Rough figures, taken from calculations and perturbed at random.

Here the E$_{v}$(film) - E$_{v}$(substrate) for P-4m2 HgCdTe2(001) [zincblende (100)] on P63/mmc InGaO3(10-12) is given by approximate r2SCAN+rVV10 with HSE06 band edges as about 3.1 eV.
For the GaSb(110) [F-43m]/GeTe(11-20) [R3m] heterojunction, the E$_{v}$(film) - E$_{v}$(substrate) expected from approximate r2SCAN+rVV10 with HSE06 band edges is about -0.17 eV.
Here the E$_{v}$(film) - E$_{v}$(substrate) for the TlInS$_{2}$(0001) [P6$_{3}$/mmc]/LiI(111) [Fm-3m] heterojunction is given by approximate r2SCAN+rVV10 with HSE06 band edges as about 1.31 eV.
The approximate r2SCAN+rVV10 with HSE06 band edges E$_{v}$(film) - E$_{v}$(substrate) for the Zr$_{2}$N$_{2}$S(0001) [P6$_{3}$/mmc]/GaN(110) [F-43m] heterojunction is about 1.2 eV.
Turning to Fm-3m BaTe(100) on P21/m Zn3Mo2O9(10-2), the approximate r2SCAN+rVV10 with HSE06 band edges E$_{v}$(film) - E$_{v}$(substrate) amounts to about 2.48 eV.
The approximate r2SCAN+rVV10 with HSE06 band edges value of the E$_{v}$(film) - E$_{v}$(substrate) for the Cu$_{2}$GeS$_{3}$(010) [Cc]/SiC$_{2}$N$_{4}$(110) [Pn-3m] heterojunction is about 1.8 eV.
In this work, the E$_{v}$(film) - E$_{v}$(substrate) for R-3m NaYS2(0001) on Pnnm InS(010) at the approximate r2SCAN+rVV10 with HSE06 band edges level is 1.21 eV.
The E$_{v}$(film) - E$_{v}$(substrate) that approximate r2SCAN+rVV10 with HSE06 band edges assigns to the InSb(110) [F-43m]/Sc$_{2}$Si$_{2}$O$_{7}$(010) [C2/m] heterojunction is about 4.0 eV.
If approximate r2SCAN+rVV10 with HSE06 band edges is used for the InSe(0001) [P-6m2]/Rb$_{2}$HgO$_{2}$(001) [I4/mmm] heterojunction, the resulting E$_{v}$(film) - E$_{v}$(substrate) is about -0.8 eV.
Modelling the PbTiO$_{3}$(210) [P4mm]/Nb$_{2}$Se$_{9}$(001) [P-1] heterojunction with approximate r2SCAN+rVV10 with HSE06 band edges, one finds that the E$_{v}$(film) - E$_{v}$(substrate) is about 0.03 eV.
